Machine-learning estimates, not calculations

formula & method & remark & work of separation [J/m²] \\
\hline
film of trigonal GaPO$_{4}$(10$\bar{1}$0) on rhombohedral CaPdF$_{6}$(01$\bar{1}$2) & estimated r2SCAN+rVV10 & - & 0.59 \\
film of hexagonal Tc(10$\bar{1}$0) on orthorhombic Mo$_{2}$C(101) & estimated r2SCAN+rVV10 & - & 4.75 \\
film of bcc Ta(110) on cubic CoCr$_{2}$O$_{4}$(110) & estimated r2SCAN+rVV10 & this method failed a lab check: work of separation & 3.55 \\
film of antifluorite Ir$_{2}$P(100) on tetragonal CuBSe$_{2}$(101) & estimated r2SCAN+rVV10 & this method failed a lab check: work of separation & 2.16 \\
film of cubic ThN(111) on hexagonal BN(0001) & estimated r2SCAN+rVV10 & this method failed a lab check: work of separation & 0.55 \\
film of hexagonal Ta$_{2}$GaC(0001) on Mn5Si3-type Y$_{5}$Si$_{3}$(0001) & estimated r2SCAN+rVV10 & - & 3.63 \\
film of cubic CsPbCl$_{3}$(100) on rhombohedral CaCN$_{2}$(11$\bar{2}$0) & estimated r2SCAN+rVV10 & - & 0.78 \\
film of tetragonal Sn(101) on cubic Y$_{2}$O$_{3}$(110) & estimated r2SCAN+rVV10 & this method failed a lab check: work of separation & 0.85 \\